In place of calculations or measurements, all entries below give a machine-learned model's estimate of what the named method would yield. Some random noise has been added.

Applied to P at a site normally held by O and a single F interstitial in adjacent positions in the HfO2 (P21/c) lattice (remark: all defects neutral), estimated HSE06 gives the pairwise binding energy as about 2.4 eV.
Modelling anatase TiO2 containing the P_O substitutional defect and a single Sn atom replacing Ti as nearest neighbours (remark: all defects neutral) with estimated HSE06, one finds that the binding energy is about 0.2 eV.
The estimated HSE06 pair stabilization energy (energy saved by combining two neutral defects into a neutral complex) for vanadium on the In sublattice and a vacancy left by a missing O atom side by side in In2O3 (Ia-3) is 0.05 eV.
The short answer is that the estimated HSE06 neutral-pair binding energy (positive when the pair is more stable than its separate neutral parts) for a pair of adjacent defects in zircon, ZrSiO4 comprising the P-on-O substitution and Br at a site normally held by O is 3.56 eV.
Note on the 1NN complex of an interstitial Au atom with one Ti atom in an interstitial position in bulk 2H-WSe2 (remark: all defects neutral): pair binding energy with estimated HSE06 is 1.0 eV.
The estimated HSE06 binding energy (energy released when two neutral defects form a neutral pair) for a pair of adjacent defects in α-quartz SiO2 comprising the F-on-O substitution and one vanadium atom in place of a host Si atom is 1.7 eV.
Property: complex binding energy (sum of the two neutral formation energies minus that of the neutral pair); system: a single Cl interstitial adjacent to substitutional Si on the O site in rutile SnO2; estimated HSE06 value: 2.82 eV.
With the estimated HSE06 functional, the defect-pair binding energy for interstitial Au adjacent to the Ti_Ga substitutional defect in GaAs (remark: all defects neutral) works out to 1.3 eV.
Estimated neutral binding energy (referenced to the two isolated neutral defects, positive if pairing is favoured) for a single F adatom and the S vacancy on neighbouring sites in monolayer MoS2 (estimated HSE06): 4.38 eV.
If you need the pairwise binding energy for a defect pair in InGaAs2 with substitutional Ni on the Ga site next to the O interstitial (remark: all defects neutral), estimated HSE06 gives about 0.8 eV.
In the estimated HSE06 description of interstitial Pt and Mn at an interstitial site on neighbouring sites in rutile TiO2, the defect-pair binding energy (all species neutral, positive for attraction) is -0.59 eV.
